Estimates, from a fitted model

For each compound: ML-estimated bulk modulus [GPa]; ML-estimated volume per atom [Å³]; ML-estimated energy of formation [eV atom⁻¹]; ML-estimated highest phonon frequency [wavenumbers]
CoAs3H16V4O11 (P2_1) = 44 9.64 -1.1 2519
MgBr2O10 = 15 17.06 -0.23 1080
TiSrSiO5 = 120 12.17 -3.3 1018
Co0.98Ni0.02 = 190 11.08 0.00 274
NiMn2In = 100 14.91 -0.12 225
Au0.25Ga0.75I = 19 33.3 -0.43 213
RhC2 = 240 9.91 0.32 1125
CeMo2O8 = 49 15.82 -2.4 971
Bi2Cu15SrCs2P4 = 58 18.07 -0.20 313
KAlGe2O6 = 80 12.98 -2.4 966
Sr2CaCd2Bi2O8 (I4/mmm) = 78 15.77 -2.0 584
DySi6Mo6 = 200 15.04 -0.49 472
Au2CSe = 42 19.76 0.30 809
CoClO = 38 15.69 -1.0 723
TiSiO4 (I4_1/a) = 230 9.31 -3.1 920
Nb0.09In0.91Se2 = 27 27.4 -0.54 269
AuNb2 = 190 17.42 -0.12 240
PdBaPO4H = 54 13.97 -2.2 1963
I2O7 = 28 14.39 -0.14 910
Co2Fe10Tb (I4/mmm) = 130 13.16 -0.05 335
Cu2SiO4 = 100 10.56 -1.8 955
CuAg3Rh2O6 = 150 12.44 -0.64 641
NiNbO3 = 160 10.80 -2.2 776
Nb2Ni3O8 (P-1) = 170 10.69 -2.1 829